Machine-learning estimates (not simulated directly):

ML-r²SCAN gives Sr3Te12Al (space group P4/mmm, #123) a plasma energy of 5.0 eV.
ML-r²SCAN gives Fe7ZnAg2(100) surface (space group I4/mmm, #139) a surface energy σ of 1.7 J/m^2.
ML-r²SCAN gives Sc30Si2Sn9Te11Se2 (space group Cmcm, #63) an estimated E_gap of 0.0 eV.
ML-r²SCAN gives a neutral Pt monovacancy (V_{Pt}) in Pt2Zn2In3Ge4 (space group Immm, #71) (under platinum-rich conditions) a defect formation energy of 2.0 eV.
ML-r²SCAN gives RhNiTa2 (space group P4mm, #99) an estimated E_gap of 0.0 eV.
ML-HSE06 on a learned potential's paths predicts that Sn migration by the vacancy mechanism in Sr2PbSnO6 (space group P21/c) (charge: 2, path: the easiest) has an activation energy for migration of 2.6 eV.
ML-r2SCAN+rVV10 predicts that the (112) surface of Tm2(B2O4)3·6H2O (space group P-1) (from the bulk band edges) (remark: 4f levels left out) has an ionization potential of 7.4 eV.
ML-r2SCAN+rVV10 gives monolayer PdSe2 on NiSi2(111) an unrelaxed W_sep of 1.8 J/m^2.
ML-r2SCAN+rVV10 with HSE06 band edges gives R-3m RbYS2(11-20) on P2/c InTaO4(110) a valence band offset ΔEv (positive if lower in InTaO4) of 2.2 eV.
ML-r2SCAN+rVV10 predicts that amorphous Hf79Co21 oxynitride with 34% N (remark: a learned potential made the glass) has a formation energy per atom of -2.7 eV atom⁻¹.
ML-r2SCAN with HSE06 band edges gives a Mg-for-Al substitution (Mg_{Al}) in Ga5In2Al3Li10S20 (space group I-4, #82) (under the most favorable growth conditions for the defect) (remark: further charges may be stable) a defect formation energy at mid-gap of 0.4 eV.
ML-r2SCAN+rVV10 with HSE06 band edges gives cubic V3Si(110) on a cubic BAs(110) substrate (remark: this method failed a lab check) an n-type Schottky barrier of 1.2 eV.
ML-r²SCAN gives Ti21Se4S3 (space group C2/m) a B0 of 132 GPa.
ML-r²SCAN gives Cl in the Al matrix (T = 750 K) a GB segregation free energy of -1.4 eV.
ML-r²SCAN gives Y2B2S(10-13) surface (space group P-6m2, #187) a surface energy σ of 1.3 J/m^2.
ML-r²SCAN predicts that Zn7BeTeSe7 (space group R3m) has a B0 of 63 GPa.
ML-r²SCAN gives the (121) surface of YOCl (space group Pnma) (from the bulk band edges) an ionization potential of 7.5 eV.
ML-r²SCAN predicts that Pt5Th3 (space group P-62m, #189) has a heat of formation of -1.3 eV atom⁻¹.
ML-r²SCAN predicts that amorphous SiO2/HfO2 with an oxide layer of 50% Nb and 50% V, at 3.6×10¹⁴ cations/cm² (remark: a learned potential made the glass; this method failed a lab check; the HfO2 is largely crystalline) has a threshold voltage shift of -0.27 V.
ML-RPBE gives U4K3O12(10-14) surface (space group R-3m, #166) an Ead of H using RPBE of -0.5 eV.
ML-r2SCAN with HSE06 band edges gives a film of YIr2 on SiGe(100) (remark: this method failed a lab check) an n-type Schottky barrier of 0.6 eV.
ML-r²SCAN predicts that the (100) surface of NiPt8 (space group I4/mmm) has a surface energy σ of 2.1 J/m^2.
ML-r²SCAN gives In3K2RbF12 (space group R-3m, #166) an electronic part of the relative permittivity (εel) of 2.0.
ML-r2SCAN+rVV10 predicts that P21/c NdPO4(010) on Ibam SiSe2(110), fit 2 (remark: this method failed a lab check) has an ideal work of separation of 0.3 J/m^2.
ML-r²SCAN predicts that AgBaOF (space group P4/m, #83) has an electronic part of the relative permittivity (εel) of 3.7.
ML-r2SCAN+rVV10 with HSE06 band edges gives tetragonal ZnSnP2(100)/orthorhombic Bi2S3(100) a valence band offset ΔEv (positive if lower in Bi2S3) of 1.1 eV.
ML-r2SCAN+rVV10 predicts that GaPdCaBa (space group R3m, #160) has a plasma energy of 3.4 eV.
ML-HSE06 predicts that amorphous Te-Se-Sb (41 at.% Se and 17 at.% Sb, balance Te) (remark: a learned potential made the glass) has an estimated electronic band gap ignoring tail states of 1.3 eV.
ML-r2SCAN+rVV10 with HSE06 band edges gives cubic NiAl(110) on a perovskite LaLuO3(100) substrate (remark: this method failed a lab check) an n-type Schottky barrier of 2.9 eV.
ML-RPBE gives RhMoTi3(130) surface (space group Cmcm, #63) an Ead of H using RPBE of -1.0 eV.
ML-r²SCAN gives the tin–hafnium anti-site defect pair in SnHf3O8 (space group Immm, #71) (charge: 0) a formation energy of a pair of neighbouring anti-site defects of -0.1 eV.
ML-r2SCAN with HSE06 band edges predicts that an O monovacancy (V_{O}) in ZrHfSr4O8 (space group Cmmm, #65) (remark: further charges may be stable) has a (+/0) level relative to the valence band maximum of 4.3 eV.